Machine-learning estimates, not calculations

| compound | theory | remark | work of separation W_sep [J/m^2] |
|---|---|---|---|
| I4/mmm Ba2PbO4(001) on Fm-3m CsH(100) | estimated r²SCAN+rVV10 | - | 0.77 |
| tetragonal Zr5Te4(100) on a hexagonal yttrium disilicide (11-20) substrate | estimated r²SCAN+rVV10 | - | 0.64 |
| orthorhombic Y3TaO7(110) on a trigonal tin disulfide (0001) substrate | estimated r²SCAN+rVV10 | - | 0.46 |
| rhodium(111) on top of FeSi-type cobalt monosilicide (110) | estimated r²SCAN+rVV10 | this method has passed no lab check, and failed one on pairs that react | 4.18 |
| hexagonal niobium nitride (10-11) on an orthorhombic YGe3(010) substrate | estimated r²SCAN+rVV10 | - | 3.36 |
| platinum(111) on top of silicon carbide (10−10) (4H type) | estimated r²SCAN+rVV10 | this method failed its lab check | 3.83 |
| P63/m Ti3Se4(10-10) on Fm-3m LaBi(100) | estimated r²SCAN+rVV10 | - | 1.14 |
| α-Co2Si(100) on a cubic rubidium bromide (110) substrate | estimated r²SCAN+rVV10 | this method failed a lab check: work of separation | 0.82 |
| Pnma Cr3C2(101) on R-3m PtCoO2(01-12) | estimated r²SCAN+rVV10 | - | 3.35 |
| Fm-3m LaTe(100) on Fd-3m LaRu2(110) | estimated r²SCAN+rVV10 | - | 2 |
| CsCl-type ErMg(110) on a trigonal dititanium oxide (0001) substrate | estimated r²SCAN+rVV10 | - | 3.15 |
| hexagonal magnesium diboride (10-11) on a tetragonal ditungsten boride (101) substrate | estimated r²SCAN+rVV10 | - | 3.99 |